Learned estimates of DFT results for known or invented materials

We ran ML-r2SCAN on Sr₂Ir₆GaPb [C2/m] and found that its √⟨v_F²⟩ is 2.76 ×10⁵ m/s. When Nb (110) bonded to Ta₂O₅ (100) is calculated with ML-r2SCAN+rVV10 (remark: this method failed a lab check), the effective work of adhesion min(W_sep, 2γ_metal) is 2.41 J/m^2. We ran ML-r2SCAN on Ag₄ZnF₆ [P4/mnc] and found that its r²SCAN energy gap without spin-orbit interaction is 1.02 eV. We ran ML-HSE06 on interstitial H in TlCa(NO₂)₃ [Immm] (remark: further charges may be stable) and found that its (0/−) charge transition level below the CBM is 1.02 eV.